Y$_{12}$Al$_{3}$BS$_{24}$ [Cccm, no. 66] | ML-B3LYP | electronic permittivity 5.85
Ca$_{3}$MoO$_{6}$ [R$\bar{3}$, no. 148] | ML-HSE06, on the structure from r2SCAN | electronic permittivity in HSE06 3.74
LiSr$_{2}$Fe$_{2}$N$_{3}$ [C2/c, no. 15] | ML-HSE06 | electronic permittivity 6.72
Ca$_{2}$Mn$_{3}$O$_{8}$ [C2/m, no. 12] | ML-r2SCAN+U and HSE06 | electronic permittivity 4.88
Cs$_{2}$BaP$_{2}$O$_{7}$ [C2/c, no. 15] | ML-HSE06 | electronic permittivity 2.56
nickel orthovanadate [Cmce, no. 64] | ML-HSE06 | electronic permittivity 4.62
Ca21Ga15As28P [P21] | ML-HSE06 | electronic permittivity 9.3
LiNi$_{2}$TcO$_{6}$ [Fm$\bar{3}$m, no. 225] | ML-r²SCAN | electronic permittivity by r2SCAN 8.8
Cd4TeSe4S7 [P-1] | ML-r²SCAN | electronic permittivity by r2SCAN 8.4
LaBiSb$_{3}$RhS$_{7}$ [P4/mbm, no. 127] | ML-HSE06 | electronic permittivity 12.1
Sr2OF2 [Ibam] | ML-r²SCAN | electronic permittivity by r2SCAN 2.51
ordered Sr$_{1.5}$Ca$_{0.5}$Ge$_{5}$N$_{8}$ [P2$_{1}$/c, no. 14] | ML-HSE06 | electronic permittivity 4.54
cobalt sulfate [Pnma, no. 62] | ML-r2SCAN+U and HSE06 | electronic permittivity 2.90
Li$_{3}$LaAs$_{2}$ [P6$_{3}$mc, no. 186] | ML-r²SCAN | electronic permittivity by r2SCAN 9.5
H$_{25}$C$_{24}$SNO$_{9}$ [P2$_{1}$/c, no. 14] | ML-HSE06 | electronic permittivity 2.78
B$_{2}$SO$_{6}$ [Ibam, no. 72] | ML-HSE06, on the structure from r2SCAN+U | electronic permittivity in HSE06 2.59
K$_{6}$MgF$_{8}$ [Cmce, no. 64] | ML-r²SCAN | electronic permittivity by r2SCAN 1.88
Nd$_{9}$Ta$_{2}$NbO$_{21}$ [P1, no. 1] | ML-HSE06 | electronic permittivity 4.05
NaB$_{12}$H$_{12}$ [C2/c, no. 15] | ML-r²SCAN | electronic permittivity 2.60
ordered Rb$_{2}$Sr$_{0.5}$Ca$_{0.5}$MgF$_{6}$ [P4/mbm, no. 127] | ML-r²SCAN | electronic permittivity by r2SCAN 2.09
Ba11(CN2)2N6 [P42/mnm] | ML-r²SCAN | electronic permittivity by r2SCAN 6.20
BaSrReN$_{3}$ [P2$_{1}$2$_{1}$2$_{1}$, no. 19] | ML-r²SCAN | electronic permittivity 5.41
Sr$_{23}$ZnNi$_{24}$O$_{72}$ [Cm, no. 8] | ML-HSE06, on the structure from r2SCAN+U | electronic permittivity 4.60
Nd$_{2}$Co(SO$_{4}$)$_{2}$(TeO$_{3}$)$_{2}$ [P$\bar{1}$, no. 2] | ML-HSE06 | electronic permittivity 3.12